Machine-learning estimates, not calculations

With surrogate r2SCAN+rVV10, we obtain for Pnma Cr3C(010) on Pm-3m YMg(100) a work of separation of 3.38 J/m^2.
Calculations on hexagonal Zn(0001) on tetragonal TaTe4(100) with surrogate r2SCAN+rVV10 yield a work of separation of 0.49 J/m^2.
With surrogate r2SCAN+rVV10, we obtain for orthorhombic ZrGe2(010) on monoclinic Pt3Si(10-1) a work of separation of 3.35 J/m^2.
With surrogate r2SCAN+rVV10, we obtain for tetragonal Si3Ge(110) [diamond structure (100)] on cubic Xe(111) a work of separation of 0.17 J/m^2.
Calculations on rhombohedral RbSmO2(0001) on tetragonal Bi2O2Te(101) with surrogate r2SCAN+rVV10 yield a work of separation of 0.37 J/m^2.
With surrogate r2SCAN+rVV10, we obtain for C2/m TaAs2(10-1) on C2/m NbAs2(20-1) a work of separation of 1.37 J/m^2.
Calculations on Cmcm TaB(010) on P-4m2 InGaSb2(001) [zincblende (100)] with surrogate r2SCAN+rVV10 (remark: this method failed a lab check: work of separation) yield a work of separation of 3.13 J/m^2.
Calculations on tetragonal FePt(100) on tetragonal CuInS2(110) with surrogate r2SCAN+rVV10 (remark: this method failed a lab check: work of separation) yield a work of separation of 2.23 J/m^2.
With surrogate r2SCAN+rVV10, we obtain for Im-3m W(110) on I41/a BaMoO4(001) (remark: this method failed a lab check: work of separation) a work of separation of 1.4 J/m^2.
With surrogate r2SCAN+rVV10, we obtain for rhombohedral Pd20Te7(01-12) on hexagonal ZnS(10-10) [4H polytype] (remark: this method failed a lab check: work of separation) a work of separation of 1.11 J/m^2.
With surrogate r2SCAN+rVV10, we obtain for orthorhombic Co2Si(101) on tetragonal Rb2HgO2(110) (remark: this method failed a lab check: work of separation) a work of separation of 1.28 J/m^2.
With surrogate r2SCAN+rVV10, we obtain for Fm-3m LiBr(110) on C2/m Lu2Si2O7(110) a work of separation of 0.59 J/m^2.
With surrogate r2SCAN+rVV10, we obtain for CaCu5-type ThIr5(10-10) on triclinic CaGe2O5(10-1) (remark: this method failed a lab check: work of separation) a work of separation of 2.64 J/m^2.
Calculations on tetragonal VNi3(112) on tetragonal TiAl3(101) with surrogate r2SCAN+rVV10 yield a work of separation of 4.13 J/m^2.
With surrogate r2SCAN+rVV10, we obtain for Fm-3m LiH(100) on Pnma Sb2Se3(101) a work of separation of 0.29 J/m^2.
Calculations on P21/m HfTe3(001) on Im-3m Ta(110) with surrogate r2SCAN+rVV10 yield a work of separation of 2.4 J/m^2.
Calculations on Pnma NiSi(011) on P-31m Li2ZrF6(10-11) with surrogate r2SCAN+rVV10 (remark: this method failed a lab check: work of separation) yield a work of separation of 0.34 J/m^2.
Calculations on orthorhombic Y3GaO6(110) on orthorhombic Gd3GaO6(110) with surrogate r2SCAN+rVV10 yield a work of separation of 2.31 J/m^2.
Calculations on the interface between La(111) and MgF2(100) with surrogate r2SCAN+rVV10 (remark: this method failed a lab check: a work of adhesion's change between two substrates) yield a work of separation of 0.57 J/m^2.
With surrogate r2SCAN+rVV10, we obtain for tetragonal MoO2(100) on orthorhombic Ag3Sn(001) a work of separation of 0.79 J/m^2.
Calculations on C15 YNi2(110) on cubic NbO(110) with surrogate r2SCAN+rVV10 yield a work of separation of 2.66 J/m^2.
Calculations on Fm-3m NdTe(100) on P21/c TaON(11-1) with surrogate r2SCAN+rVV10 (remark: this method failed a lab check: work of separation) yield a work of separation of 1.24 J/m^2.
Calculations on orthorhombic Ca2Sn(100) on tetragonal Sr4As2O(001) with surrogate r2SCAN+rVV10 yield a work of separation of 1.27 J/m^2.
Calculations on spinel Mg2GeO4(110) on orthorhombic LaScO3(100) with surrogate r2SCAN+rVV10 yield a work of separation of 3.11 J/m^2.
With surrogate r2SCAN+rVV10, we obtain for tetragonal FeNi(001) on orthorhombic IrGe(101) a work of separation of 3.79 J/m^2.
With surrogate r2SCAN+rVV10, we obtain for WC-type ZrTe(10-11) on rhombohedral Ba3W2O9(01-12) (remark: this method failed a lab check: work of separation) a work of separation of 1.22 J/m^2.
With surrogate r2SCAN+rVV10, we obtain for P6422 TaSi2(10-11) on Pnma Sr2Si(100) (remark: this method failed a lab check: work of separation) a work of separation of 1.59 J/m^2.
With surrogate r2SCAN+rVV10, we obtain for L12 VIr3(100) on cubic InAs(100) (remark: this method failed a lab check: work of separation) a work of separation of 3.55 J/m^2.
With surrogate r2SCAN+rVV10, we obtain for cubic HfW2(100) on cubic PbSe(111) (remark: this method failed a lab check: work of separation) a work of separation of 2.31 J/m^2.
With surrogate r2SCAN+rVV10, we obtain for orthorhombic V6Si5(010) on L12 ScRh3(100) a work of separation of 5.46 J/m^2.
Calculations on monoclinic BiO2(100) on tetragonal InGaP2(112) [zincblende (110)] with surrogate r2SCAN+rVV10 yield a work of separation of 0.68 J/m^2.
Calculations on R-3m CuInO2(11-20) on R-3m CuAlO2(01-12) with surrogate r2SCAN+rVV10 yield a work of separation of 1.13 J/m^2.